Estimated by a model fitted to DFT

{"formula": "cubic Ti2C(111)/tetragonal Cu2HgSiTe4(103)", "xc": "ML-r2SCAN+rVV10", "remark": "this method failed a lab check: work of separation", "interface separation energy [J m⁻²]": 3.22}